* LaGaTe₃ (space group Pnma): ML-r2SCAN+rVV10 plasma frequency 0.69 eV
* Ba₂Sr₅Ca₅ (space group C2/m): ML-r2SCAN plasma frequency 1.89 eV
* CaTi6Ni5TeS8 (space group I-4): ML-r2SCAN plasma frequency 0.78 eV
* LaCo3B (space group P4mm): ML-r2SCAN plasma frequency 2.43 eV
* Ti₂PtMg (space group P4mm): ML-r2SCAN plasma frequency 3.76 eV
* TiVAl (space group Pnma): ML-r2SCAN plasma frequency 1.62 eV
* La₂Fe₂CuRh (space group I-4): ML-r2SCAN plasma frequency 1.80 eV
* Ni₂PtIn₆ (space group P-3m1): ML-r2SCAN plasma frequency 6.73 eV
* V2Rh5Pt5 (space group P31m): ML-r2SCAN plasma frequency 3.95 eV
* LaMg₂Zn₂Sn₂ (space group R-3m): ML-r2SCAN plasma frequency 4.04 eV
* Y6Au2O (space group P21/c): ML-r2SCAN plasma frequency 1.54 eV
* Mn₂Rh₄GaGe (space group P4/mmm): ML-r2SCAN plasma frequency 4.06 eV
* La₂ZrCuTe (space group P4/mmm): ML-r2SCAN plasma frequency 3.38 eV
* Sr6Mn5Ge (space group Cmmm): ML-r2SCAN plasma frequency 1.67 eV
* TiV₂Se₄S₂ (space group P2₁/m): ML-r2SCAN+rVV10 plasma frequency 1.26 eV
* AlCuAg₁₂ (space group P-3m1): ML-r2SCAN plasma frequency 7.55 eV
* TiFe₆Co (space group I4/mmm): ML-r2SCAN plasma frequency 4.37 eV
* Ag₂CdBi (space group Pmm2): ML-r2SCAN+rVV10 plasma frequency 6.15 eV
* BaSrCa₂Mg₂Au₂ (space group P3m1): ML-r2SCAN plasma frequency 3.14 eV
* Mg₂HfPdAu₄ (space group P4/mmm): ML-r2SCAN plasma frequency 5.72 eV
* NiSc₁₅ (space group P-6m2): ML-r2SCAN plasma frequency 1.80 eV
* Hf₂Cu₂SSiAs₂ (space group P1): ML-r2SCAN plasma frequency 2.00 eV
* Ti₂CoGa₃ (space group P6₃/mmc): ML-r2SCAN plasma frequency 2.19 eV
* Zr3ScCo4 (space group R-3m): ML-r2SCAN plasma frequency 4.25 eV